Surrogate-model predictions

[surrogate r2SCAN+rVV10] Mo₂GaC(10-12) (P6₃/mmc)/NbIr(110) (P4/mmm) interface: work of separation = 4.3 J/m²
[surrogate r2SCAN+rVV10] WN(10-10) (P-6m2)/AgLaOS(102) (P4/nmm) interface (remark: this method failed a lab check: work of separation): work of separation = 1.12 J/m²
[surrogate r2SCAN+rVV10] ThIr₅(11-21) (P6/mmm)/Pt₂Si(100) (I4/mmm) interface: work of separation = 3.84 J/m²
[surrogate r2SCAN+rVV10] CuTe(001) (Pmmn)/PbI₂(0001) (P6₃mc) interface (remark: this method failed a lab check: work of separation): work of separation = 0.21 J/m²
[surrogate r2SCAN+rVV10] Fe(110) on top of Ga₂O₃(100) (β-gallia type) (remark: this method failed a lab check: a work of adhesion's change between two substrates): work of separation = 1.39 J/m²
[surrogate r2SCAN+rVV10] K(110) on top of B-type pentoxide-type Ta₂O₅(110) (remark: this method failed a lab check: a work of adhesion's change between two substrates): work of separation = 1.23 J/m²
[surrogate r2SCAN+rVV10] Sc₃InN(110) (Pm-3m)/VTc(110) (Pm-3m) interface: work of separation = 2.85 J/m²
[surrogate r2SCAN+rVV10] ZnSe₂(100) (Pa-3)/BeO(11-20) (P6₃mc) interface: work of separation = 0.42 J/m²
[surrogate r2SCAN+rVV10] Co₂Si(100) (Pnma)/PdCoO₂(0001) (R-3m) interface: work of separation = 4.73 J/m²
[surrogate r2SCAN+rVV10] Ca₂Ge(001) (Pnma)/AlNbO₄(20-1) (C2/m) interface: work of separation = 0.94 J/m²
[surrogate r2SCAN+rVV10] BaMgF₄(010) (Cmc2₁)/BaWO₄(001) (I4₁/a) interface: work of separation = 0.57 J/m²
[surrogate r2SCAN+rVV10] LuPd(110) (Pm-3m)/CuAl(001) (C2/m) interface: work of separation = 2.65 J/m²
[surrogate r2SCAN+rVV10] Cu₃Sn(100) (Pmmn)/Hf₂Ge(112) (I4/mcm) interface: work of separation = 2.88 J/m²
[surrogate r2SCAN+rVV10] Ni₃C(01-12) (R-3c)/NaH(100) (Fm-3m) interface (remark: this method failed a lab check: work of separation): work of separation = 1.94 J/m²
[surrogate r2SCAN+rVV10] Cr₃Si(100) (Pm-3n)/LaMg₂(111) (Fd-3m) interface: work of separation = 2.97 J/m²
[surrogate r2SCAN+rVV10] P63/mmc Sr(0001) on P63/mmc AuSn(10-10): work of separation = 1.81 J/m²
[surrogate r2SCAN+rVV10] YSb(100) (Fm-3m)/InI(001) (Cmcm) interface (remark: this method failed a lab check: work of separation): work of separation = 0.43 J/m²
[surrogate r2SCAN+rVV10] Fm-3m TaN(100) on Fm-3m YPo(100): work of separation = 1.39 J/m²
[surrogate r2SCAN+rVV10] Ni(001) on top of rock salt-type LiCl(001) (remark: this method failed a lab check: a work of adhesion's change between two substrates): work of separation = 0.61 J/m²
[surrogate r2SCAN+rVV10] C2/c BiO2(111) on P-1 Mg2V2O7(001): work of separation = 1.21 J/m²
[surrogate r2SCAN+rVV10] SmRh(100) (Pm-3m)/Ca₄As₂O(001) (I4/mmm) interface (remark: this method failed a lab check: work of separation): work of separation = 1.81 J/m²
[surrogate r2SCAN+rVV10] NiAl(110) (Pm-3m)/ScSb(100) (Fm-3m) interface: work of separation = 1.59 J/m²
[surrogate r2SCAN+rVV10] CrB₄(100) (Pnnm)/Bi₂GeO₅(110) (Cmc2₁) interface (remark: this method failed a lab check: work of separation): work of separation = 3.2 J/m²
[surrogate r2SCAN+rVV10] P63/mmc MoSe2(0001) on P-3m1 Ba5Nb4O15(0001): work of separation = 0.39 J/m²